Source of all values: a machine-learned model estimating the named method's output, not calculations or measurements. Some random noise has been added.

According to surrogate HSE06, the total complex binding energy (summed formation energies of the neutral constituents minus that of the neutral cluster) for a single In4V defect in Ge equals about 4.0 eV.
[surrogate HSE06] The binding energy (neutral pair relative to its separate neutral parts, positive if bound) for the Ni_i defect next to the H_i defect in SiGe (F-43m) is about 1.5 eV.
Estimated interfacial work of separation for Hf-ended orthorhombic perovskite-type SrHfO3(101) covered first with B at a coverage of 1/4 ML and then with Rh(111) (remark: this method failed a lab check: a work of adhesion's change between two substrates) (surrogate r2SCAN+rVV10): 2.3 J/m².
The value we adopt for the surrogate r2SCAN best-site segregation energy of a single Zr interstitial at the interface of Si(001) with an overlayer of BaGe (remark: an idealized interface) is about -0.9 eV.
[surrogate r2SCAN] The segregation energy (negative when the best interface site is more stable than a site inside the semiconductor) for a single Cu interstitial at the buried interface of NbC-covered SiGe(110) (remark: an idealized interface) is about -1.4 eV.
The short answer is that the surrogate HSE06 association energy (energy released on pairing, with all species neutral) for the first-neighbour pair formed by the Cr-on-Hf substitution and Sc on the Hf sublattice in polar orthorhombic HfO2 is 0.83 eV.
For a defect pair in Si2N2O with one Au atom in an interstitial position next to one F atom in place of a host O atom, we find the surrogate HSE06 pair binding energy (neutral charge states, negative if unbound) to be about 2.8 eV.
For the nearest-neighbour configuration of a single Ru atom replacing Si and the Cl_Si substitutional defect in Si (Fd-3m), the neutral binding energy (referenced to the two isolated neutral defects, positive if pairing is favoured) expected from surrogate HSE06 is 2.0 eV.
